Estimated by a model fitted to DFT

compound  theory  remark  work of separation W$_{sep}$ [J m-2]
ScCl$_3$(0001) [R-3] with a Mg(0001) [P6$_3$/mmc] overlayer  estimated r2SCAN+rVV10  this method failed a lab check: work of separation  0.13
Zr$_2$Se(010) [Pnnm] with an Al(111) [Fm-3m] overlayer  estimated r2SCAN+rVV10  -  2.34
W(110) in contact with KBr(110)  estimated r2SCAN+rVV10  this method failed a lab check: a work of adhesion's change between two substrates  0.58
La$_2$TiO$_5$(100) [Pnma] with a Sb$_2$AsS$_2$(20-1) [C2/m] overlayer  estimated r2SCAN+rVV10  -  0.81
BiPO$_4$(10-10) [P3$_1$21] with a GaAs(110) [F-43m] overlayer  estimated r2SCAN+rVV10  -  0.34
MoP(10-10) [P-6m2] with a Nb$_3$Au(100) [Pm-3n] overlayer  estimated r2SCAN+rVV10  -  3.62
Hf$_3$Te$_2$(001) [I4/mmm] with a TiSe$_2$(0001) [P-3m1] overlayer  estimated r2SCAN+rVV10  -  0.38
TmIn$_3$(100) [Pm-3m] with a MoSi$_2$(001) [I4/mmm] overlayer  estimated r2SCAN+rVV10  -  2.57
Pb(001) on TiAl-ended Ti3AlN(111) (antiperovskite structure)  estimated r2SCAN+rVV10  this method has passed no lab check, and failed one on pairs that react  1.92
Pnna GeAsSe(001) on Fm-3m LiF(100)  estimated r2SCAN+rVV10  -  0.21
CoGe(001) [C2/m] with a TmAu(100) [Pm-3m] overlayer  estimated r2SCAN+rVV10  -  3.65
ZnTiO$_3$(10-14) [R-3] with a TiO$_2$(101) [I4$_1$/amd] overlayer  estimated r2SCAN+rVV10  -  0.91
RuP$_2$(001) [Pnnm] with a MgB$_2$(10-11) [P6/mmm] overlayer  estimated r2SCAN+rVV10  this method failed a lab check: work of separation  2.45
ZnGeAs$_2$(100) [I-42d] with an Au(100) [Fm-3m] overlayer  estimated r2SCAN+rVV10  this method failed a lab check: work of separation  1.47
Pt$_2$Si(101) [I4/mmm] with a PrCd(110) [Pm-3m] overlayer  estimated r2SCAN+rVV10  -  2.91
RuAl(100) [Pm-3m] with a Hf$_3$Al$_3$C$_5$(0001) [P6$_3$/mmc] overlayer  estimated r2SCAN+rVV10  -  5.09
R-3 ZnGeO3(0001) on F-43m BeS(110)  estimated r2SCAN+rVV10  -  0.48
I4/mmm NbGa3(101) on P3121 Te(10-10)  estimated r2SCAN+rVV10  this method failed a lab check: work of separation  1.59
Sr$_3$Ti$_2$O$_7$(001) [I4/mmm] with a CaHI(001) [P4/nmm] overlayer  estimated r2SCAN+rVV10  -  0.34
Pm-3m LaZn(111) on P-6m2 WN(10-10)  estimated r2SCAN+rVV10  -  2.26
CaCN$_2$(01-12) [R-3m] with a SiS$_2$(010) [Ibam] overlayer  estimated r2SCAN+rVV10  -  0.24
I-42m Cu2CdGeTe4(001) on Pnnm In4Se3(010)  estimated r2SCAN+rVV10  -  0.28
YPt$_2$(111) [Fd-3m] with a Pt$_3$Te$_4$(0001) [R-3m] overlayer  estimated r2SCAN+rVV10  -  1.94
P6/mmm AlB2(0001) on Pm-3m CoAl(111)  estimated r2SCAN+rVV10  -  4.56
P-6m2 WC(10-11) on Pm-3m VIr3(100)  estimated r2SCAN+rVV10  -  5.62
Ir(110) [Fm-3m] with a PdSi(101) [Pnma] overlayer  estimated r2SCAN+rVV10  -  4.36
Pd$_3$Sn(111) [Pm-3m] with a TiRe(100) [Pm-3m] overlayer  estimated r2SCAN+rVV10  -  3.85
LiPd(10-11) [P-6m2] with a PtSi(101) [Pnma] overlayer  estimated r2SCAN+rVV10  -  2.6
R-3m Bi(01-12) on R-3m RbHoSe2(10-14)  estimated r2SCAN+rVV10  this method failed a lab check: work of separation  0.38
Pmn21 WTe2(001) on P-62m NaO(0001)  estimated r2SCAN+rVV10  this method failed a lab check: work of separation  0.38
ErMg(110) [Pm-3m] with a Ti$_2$GaN(0001) [P6$_3$/mmc] overlayer  estimated r2SCAN+rVV10  -  3.11
YF$_3$(101) [Pnma] with a KDyS$_2$(0001) [R-3m] overlayer  estimated r2SCAN+rVV10  -  0.44